# A fitted model's guesses for real and hypothetical materials (not simulated directly)

## magnesium titanium trioxide [#148], point defect Mo(Mg)
ML-DFT-HSE06 results
remark: further charges may be stable
trap level E_t − E_v (1+/0): 4.28 eV